| Compound | Symmetry | Functional | Shear modulus μ [GPa] |
|---|---|---|---|
| Hf2SiN4 | Fd-3m | ML-r²SCAN | 155 |
| B2Os2Y | No. 129 | ML-r²SCAN | 72 |